| crystal | symmetry | theory | result |
|---|---|---|---|
| Al2Br2O17Te2Y2 | P-31c | ML-HSE06 | optical dielectric constant 3.30 |
| BiCu2F8Na | I422 | ML-HSE06 | optical dielectric constant 2.52 |
| Mg3V2O8 | Cmce | ML-HSE06 | optical dielectric constant 3.47 |
| Cd2CoH7Li2 | C2 | ML-r²SCAN | optical dielectric constant 6.49 |
| Cu2In2SnS6 | P21 | ML-r²SCAN | electronic dielectric permittivity ε_el (r2SCAN meta-GGA) 8.1 |
| As3Ca3Ga | Cmce | ML-r²SCAN and r²SCAN+rVV10 | optical dielectric constant 9.0 |
| Nb2O7Sm2 | R3m | ML-r²SCANh | optical dielectric constant 5.94 |
| Ba2Cr2CuF14Zn | C2/c | ML-r²SCAN+U and HSE06 | optical dielectric constant 2.42 |
| O6PbSr2Ti | P21/c | ML-r²SCAN | optical dielectric constant 5.26 |
| LaN2O4SbSrZr | P21 | ML-r²SCAN | electronic dielectric permittivity ε_el (r2SCAN meta-GGA) 5.27 |
| Bi4K2Na9Rb | P4/mmm | ML-r²SCAN | electronic dielectric permittivity ε_el (r2SCAN meta-GGA) 8.3 |
| Ba2H2O | Ibam | ML-HSEsol | optical dielectric constant 3.52 |
| Sr(NO3)2 | Cc | ML-r²SCAN | optical dielectric constant 2.38 |
| Al2Mg2O5 | P-3m1 | ML-r²SCAN and r²SCAN+rVV10 | optical dielectric constant 2.85 |
| Br2CuF2Fr | P21/m | ML-HSE06 | optical dielectric constant 4.16 |
| CsK7Pd12S16 | P3m1 | ML-HSE06, on the structure from r²SCAN+rVV10 | high-frequency dielectric constant (HSE06) 6.06 |
| Ba3Li6O13SeTi2 | I4/mmm | ML-r²SCANh | optical dielectric constant 3.60 |
| Al2BaF12HLi5 | P63 | ML-r²SCAN | optical dielectric constant 2.06 |
| BeCl2 | P6222 | ML-HSE06 | optical dielectric constant 2.59 |
| C5H9N3O2 | P21/c | ML-HSE06 | optical dielectric constant 2.57 |
| BrNbS | F-43m | ML-HSE06 | optical dielectric constant 7.83 |
| Na2Ni5Si4O14 | P-1 | ML-PBEsol+U | optical dielectric constant 3.46 |
| Ba3Ni2O5 | P2221 | ML-r²SCAN and HSE06 | optical dielectric constant 4.27 |
| BiPtF7 | P21 | ML-r²SCAN0 | optical dielectric constant 2.78 |
| La3Lu5O12 | Pm | ML-r²SCANh | optical dielectric constant 3.91 |
| Br8K2Mn3 | R-3m | ML-r²SCAN+U and HSE06 | optical dielectric constant 3.00 |
| NiO6RaScTa | R3 | ML-HSE06, on the structure from r²SCAN+U | optical dielectric constant 4.31 |
| ClDy2IO8W2 | P-1 | ML-HSE06 | optical dielectric constant 3.66 |
| CoLaMgO6 | Pmm2 | ML-r²SCAN | electronic dielectric permittivity ε_el (r2SCAN meta-GGA) 6.81 |
| Sr4BiAsO | I4mm | ML-r²SCANh | optical dielectric constant 6.91 |
| Cs4FeGa3S8 | P1 | ML-HSE06 | optical dielectric constant 3.95 |
| Ag3Ba7CuS30Sc14 | P21/m | ML-r²SCAN | electronic dielectric permittivity ε_el (r2SCAN meta-GGA) 6.86 |